A fitted model's guesses (not simulated directly):

## In0.125Al0.875As/In0.125Al0.8125Ga0.0625As0.625P0.25Sb0.125 on GaAs(001)
ML-HSE06 with spin–orbit coupling results
remark: this method failed a lab check
hole barrier from the first layer into the second: -0.2 eV

## In (indium metal) (space group Fd-3m, no. 227), dilute Ti impurity
ML-r2SCAN meta-GGA results
heat of solution from its element: 0.6 eV

## Ti (titanium) (space group P63/mmc, no. 194), dilute V impurity
ML-r2SCAN meta-GGA results
heat of solution from its element: 0.5 eV

## non-crystalline Mg14.5Si13.7Al12O59.8
ML-r2SCAN meta-GGA results
remark: a learned potential made the glass
estimated gap with tail states: 4.2 eV

## Bi2Sn2O7 (110)/Cu2HgGeS4 (110) heterojunction
ML-r2SCAN+rVV10 with HSE06 band edges results
valence offset (film less substrate): -1.8 eV

## Ni (111)–LiCl (110) interface
ML-r2SCAN+rVV10 with HSE06 band edges results
electron barrier: 3.7 eV

## AuCo/amorphous Al2O3 gate stack, with 7 O/nm² at the interface
ML-r2SCAN meta-GGA results
remark: a learned potential made the glass; this method failed a lab check
effective work function: 6.2 eV

## MoFr2F6 (space group Imm2, no. 44)
ML-r2SCAN+U results
formation energy: -2.9 eV/atom

## AgLi2P4O12 (space group C2, no. 5)
ML-HSE06 hybrid DFT results
estimated band gap: 2.1 eV

## Ca7O6S (space group R-3, no. 148)
ML-r2SCAN meta-GGA results
shear modulus: 70 GPa

## Ni2Au2Ba (space group Pnma, no. 62), (111)-oriented surface
ML-r2SCAN meta-GGA results
work function: 3.1 eV

## Zr19ScZn3Sn3 (space group R3m)
ML-r2SCAN meta-GGA results
formation energy: -0.2 eV/atom